Estimates, from a fitted model

For each compound: ML-estimated bulk modulus [gigapascals]; ML-estimated highest phonon frequency [cm^-1]
In0.94Mg0.06 = 41 160
SrBi = 33 130
Ba6K2Mn2Ru2O17 = 80 760
RbFe2P2 = 49 430
TmH3 = 90 1500
Zn2GeTe4 = 34 230
YIr3B = 230 510
Ga2HgTe4 = 32 210
Tl1.4Bi0.6Pt3S2 = 90 350
NaLi2Al2BH12 = 19 2200
InSiS3 (P-31m, #162) = 36 610
Sb1.49Cr0.51Se3 = 36 250
GdAgN2 = 130 610
BiCu3Te4 = 43 180
MgV2CuAg2O8 = 90 910